(2 0 1) Bi3AgRb6Cs2 surface (P42nm), from the bulk band edges / ML-r2SCAN+rVV10 / IP 2.18 eV
(1 0 -1) RaCaC2O6 surface (P21/m), from the bulk band edges / ML-r2SCAN meta-GGA / IP 5.92 eV
Co2P2O7 (C2/m), (110) surface, from the bulk band edges / ML-r2SCAN+U / IP 7.11 eV
(10-14) Mg2NCl surface (R-3m), from the bulk band edges / ML-HSE06 hybrid DFT / IP 5.14 eV
(11-22) Hf2YCsO6 surface (P-31m), from the bulk band edges / ML-r2SCAN meta-GGA / IP 6.30 eV
(1 1 0) Ga3Li4Si3O12Cl sodalite surface, from the bulk band edges / ML-HSE06 hybrid DFT / IP 8.94 eV
KPuP2S7 (P21/c), (001) surface, from the bulk band edges / ML-HSE06 hybrid DFT / IP 6.25 eV
(1 3 -1) Fe4Al4MgSrO14 surface (P1), from the bulk band edges / ML-r2SCAN+U / IP 6.69 eV
SnSi2S6 (P1), (11-1) surface, from the bulk band edges / ML-r2SCAN meta-GGA / IP 6.68 eV
(1 1 1) BiLuO3 surface (C2/c), from the bulk band edges / ML-HSE06 hybrid DFT / IP 6.07 eV
(1 0 0) SnYBS4 surface (P21), from the bulk band edges / ML-HSE06 hybrid DFT / IP 5.90 eV
CuAl2PSe2 (I-4m2), (100) surface, from the bulk band edges / ML-r2SCAN meta-GGA / IP 5.09 eV
(1 1 0) Ca2RbCl5 surface (I4/mcm), from the bulk band edges / ML-r2SCAN+rVV10 / IP 6.92 eV
(10-10) Bi2CaO6 surface (P-31m), from the bulk band edges / ML-r2SCAN meta-GGA / IP 7.31 eV
(1 1 1) AlNa3Si3B2O12 surface (P-4n2), from the bulk band edges / ML-HSE06 hybrid DFT / IP 7.62 eV
AuFeSn2O7 (P-1), (001) surface, from the bulk band edges / ML-r2SCAN+U / IP 7.30 eV